Similarly, the ML-estimated C44 of RhOF is 22 GPa.